Approximate values from a learned model for possibly hypothetical materials.

Calculations on InP/In0.1875Al0.8125As0.9375Sb0.0625 on InAs0.25P0.75(001) with ML-HSE06 + SOC (remark: this method failed a lab check) yield a hole barrier from the first layer into the second of -0.21 eV.
With ML-HSE06 + SOC, we obtain for the InxAl1−xP (x = 0.875)–InxGa1−xP (x = 0.9375) heterointerface, coherently strained to (001)-oriented GaAs (remark: this method failed a lab check) a hole barrier from the first layer into the second of -0.09 eV.